* SrNCl (C2/m): ML-r2SCAN electron effective mass 1.19 m_e
* Ba2SrTi3O9 (Pc): ML-r2SCAN electron effective mass 0.95 m_e
* NaSn2(AsO4)3 (R-3c): ML-r2SCAN electron effective mass 0.36 m_e
* CsAmFe2TeO8 (P2/c): ML-r2SCAN+U electron effective mass 13.3 m_e
* NiCo2AsO6 (R3): ML-r2SCAN+U electron effective mass 7.0 m_e
* CaSeO3 (P21/c): ML-r2SCAN electron effective mass 1.97 m_e
* HfSnO4 (P2_12_12): ML-r2SCAN+rVV10 electron effective mass 0.42 m_e
* RbHg2F7 (P2/m): ML-r2SCAN+U electron effective mass 3.0 m_e
* C12H8InN8S2 (P-1): ML-r2SCAN+rVV10 electron effective mass 8.4 m_e
* C17F18O3 (Pcca): ML-r2SCAN+rVV10 electron effective mass 5.9 m_e
* RbPa3O8 (R-3m): ML-r2SCAN+rVV10 electron effective mass 8.0 m_e
* Lu2Mn3O6 (P-1): ML-r2SCAN electron effective mass 0.46 m_e
* LaTaN3 (P2_1/c): ML-r2SCAN electron effective mass 0.67 m_e
* zinc selenate (C2/c): ML-r2SCAN electron effective mass 0.50 m_e
* Zn3AsI3 (Pmm2): ML-r2SCAN+rVV10 electron effective mass 0.199 m_e
* BaSiSe2S (Pnma): ML-r2SCAN electron effective mass 0.83 m_e
* In2AlP3 (P3m1): ML-r2SCAN electron effective mass 0.180 m_e
* NaTcH32C20O10 (I41/a): ML-HSE06 with spin-orbit coupling where it matters, over all directions electron effective mass 21.5 m_e
* NaVP2S6 (Fdd2): ML-r2SCAN electron effective mass 14.2 m_e
* CdSiTeO6 (P-31c): ML-r2SCAN electron effective mass 0.37 m_e
* dipotassium tetrafluorozincate (P-1): ML-r2SCAN electron effective mass 0.59 m_e
* SrTlF5 (Cmmm): ML-r2SCAN electron effective mass 0.68 m_e
* MgInGaS4 (P4122): ML-r2SCAN+rVV10 electron effective mass 0.219 m_e
* RbPaWO6 (Imma): ML-r2SCAN electron effective mass 1.44 m_e